None of the values below was calculated or measured; each is a machine-learned estimate of what the named method would yield. Some random noise has been added.

As for an Au–Cu defect pair (Au_i–Cu_i) in beta-gallium sesquioxide (C2/m, monoclinic), the Eb (positive means attraction) for neutral defects with ML-predicted HSE06 comes out at 1.6 eV.
Modelling the (Zn$_{i}$–Al$_{i}$) defect complex in Ge with ML-predicted HSE06, one finds that the E$_b$ for neutral pair from neutral constituents (positive = bound) is 0.82 eV.
Method: ML-predicted HSE06; property: association energy for neutral defects (isolated defects minus complex); structure: interstitial Fe next to interstitial Fe in zinc-blende SiGe (F-43m, an ordered alloy); value: 1.1 eV.
The ML-predicted HSE06 number for the binding energy (positive if they attract) (between neutral defects) of interstitial Na next to interstitial Zr in cubic BAs (F-43m) is 1.8 eV.
Within ML-predicted r2SCAN, the best-site segregation energy for interstitial Ta in the interfacial region of Ga0.7La0.3O1.5/silicon(001) (remark: an idealized interface; a learned potential made the glass) comes to 0.3 eV.
ML-predicted HSE06 puts the pair binding energy (neutral defects, isolated defects minus complex) for interstitial Ta next to interstitial Zr in diamond-cubic Ge (Fd-3m) at 1.5 eV.
The trap binding energy (last interstitial only, all species neutral, positive if trapped) obtained with ML-predicted HSE06 for Ge containing the Fe_i defect attached to a vacant site bordered by four N in substitutional positions is about 1.2 eV.
Within ML-predicted HSE06, the incremental binding energy (separate cluster and interstitial minus the combined complex, all neutral) for one Au atom in an interstitial position attached to a dopant-vacancy complex of composition InV in diamond-cubic Ge (Fd-3m) comes to about 4.0 eV.
What does ML-predicted r2SCAN give for the interfacial work of separation of CuAu(101) in contact with sodium fluoride (001) across an interface containing F at a dose of 8.8e14 cm^-2 (remark: not checked against measurements)? 0.3 J m-2.
The short answer is that the ML-predicted r2SCAN relaxed work of adhesion for gold(111) on nickel disilicide (110) with 4.9 Ti atoms per square nanometre where the two meet (remark: not checked against measurements) is 1.9 J m-2.
With the ML-predicted r2SCAN functional, the work of separation (relaxed, with the impurity staying on whichever surface gives the lower energy) for tin(100) bonded to dimolybdenum nitride (100) with 1.2e15 atoms/cm² of H in between (remark: not checked against measurements) works out to about 0.09 J m-2.
The value we adopt for the ML-predicted HSE06 association energy for neutral pair from neutral constituents (> 0 is attractive) of the Ta_i-S_i associate in zinc-blende SiGe (atomically ordered alloy) is 1.1 eV.
Note on a defect pair of a vanadium interstitial defect and a titanium interstitial defect in beta-gallium(III) oxide: E_bind (neutral pair from neutral constituents, > 0 is attractive) with ML-predicted HSE06 is about 0.2 eV.
Here the relaxed work of separation for a film of potassium(110) on molybdenum monocarbide (10-11) with S at a dose of 1.4e15 cm^-2 at the interface (remark: this method has passed no lab check, and failed one on pairs that react) is given by ML-predicted r2SCAN+rVV10 as about 2.3 J m-2.
The interstitial detachment energy (cost of moving the added interstitial far from the cluster, all species neutral) for a dopant-vacancy complex of composition Zn4V in Si with an extra Ag atom between lattice sites attached, according to ML-predicted HSE06, is 2.7 eV.
When an overlayer of iridium(111) on molybdenum diboride (01-12) with 1.0e15 Cl atoms per square centimetre at the buried interface (remark: not checked against measurements) is treated with ML-predicted r2SCAN, the relaxed film-substrate work of separation is 0.5 J m-2.
Note on substitutional Ge on the Si site at the interface between titanium nitride (rock salt) and silicon(110) (remark: an idealized interface): interfacial segregation energy (energy at the preferred interface site, taking the semiconductor interior as zero) with ML-predicted r2SCAN is -0.2 eV.
If you need the segregation energy (final minus initial energy as the dopant leaves the semiconductor interior for the best interface site) for interstitial Cl at an interface site in the palladium monosilicide (MnP type)/silicon(110) stack (remark: an idealized interface), ML-predicted r2SCAN gives -3.10 eV.
